Estimated by a model fitted to DFT

Crystal; System; Functional; Migration barrier [eV]
HfO2; mobile interstitial Ru in the +1 charge state, monoclinic; ML-predicted HSE06; 3.19